Machine-learning estimates, not calculations

a film of LuS(100) [Fm-3m] on SrHBr(001) [P4/nmm] was studied in ML-estimated r2SCAN+rVV10 (remark: this method failed a lab check: work of separation), where its work of separation per unit area equals 0.32 J/m2.

a film of Tm(10-10) [P63/mmc] on Ho(10-11) [P63/mmc] was studied in ML-estimated r2SCAN+rVV10, where its work of separation per unit area equals 2.24 J/m2.

Fm-3m Al(111) on P63/mmc YSF(0001) was studied in ML-estimated r2SCAN+rVV10 (remark: this method failed a lab check: work of separation), where its work of separation per unit area equals 0.64 J/m2.

Within ML-estimated r2SCAN+rVV10, a film of Ta3B2(100) [P4/mbm] on La(111) [Fm-3m] is found to have a work of separation per unit area of 3.18 J/m2.

Within ML-estimated r2SCAN+rVV10, a film of Gd2BiO2(101) [I4/mmm] on NbSi2(10-11) [P6222] is found to have a work of separation per unit area of 1.79 J/m2.

Pbam Y4C5(110) on P-3m1 CaCd2As2(0001) was studied in ML-estimated r2SCAN+rVV10 (remark: this method failed a lab check: work of separation), where its work of separation per unit area equals 1.21 J/m2.

a film of ScGe(001) [Cmcm] on CuAl2(110) [I4/mcm] was studied in ML-estimated r2SCAN+rVV10, where its work of separation per unit area equals 1.79 J/m2.

the Ni(111)/ReB2(10−10) interface was studied in ML-estimated r2SCAN+rVV10 (remark: this method has passed no lab check, and failed one on pairs that react), where its interface separation energy equals 4.78 J/m2.